| Formula | Symmetry | Method | G [GPa] |
|---|---|---|---|
| SiPtI6 | C2 | ML-r²SCAN+rVV10 | 5.8 |
| monoclinic aluminum ruthenium oxide Al₂RuO₆ | C2/m, No. 12 | ML-r2SCAN | 125 |
| SrAuGa | P21/c | ML-r²SCAN+rVV10 | 20.9 |
| hexagonal LaSiC₆ | P6/mmm, No. 191 | ML-r²SCAN+D4 | 73 |
| NbMoP2Se4 | P4mm | ML-r2SCAN | 26.8 |
| triclinic Ti-Nb-Pd compound Ti₆Nb₂Pd | P1̄, No. 2 | ML-r2SCAN | 41.9 |
| hexagonal barium nickel niobate | P6₃/mmc, No. 194 | ML-r2SCAN | 68 |
| Sr3Ti3ZnSO13 | P-1 | ML-r2SCAN | 37.3 |
| tetragonal hafnium silicide Hf₃Si | P4₂/n, No. 86 | ML-r²SCAN+rVV10 | 73 |
| monoclinic niobium gallium germanide Nb₂GaGe | P2₁/m, No. 11 | ML-r2SCAN | 82 |
| Nb4Cd4Te3W4F9 | Cc | ML-r²SCAN+rVV10 | 24.1 |
| BeF2 | I-42d | ML-r2SCAN | 19.2 |
| triclinic copper zinc aluminum sulfide CuZn₃AlS₅ | P1, No. 1 | ML-r²SCAN+rVV10 | 36.1 |
| tetragonal Co₂SiNb₂ | P4/mmm, No. 123 | ML-PBEsol | 103 |
| orthorhombic copper palladium germanide CuPdGe₂ | Pmc2₁, No. 26 | ML-r2SCAN | 45.0 |
| trigonal cesium manganese plutonium chloride CsMnPuCl₆ | P312, No. 149 | ML-r²SCAN+U+rVV10 | 7.1 |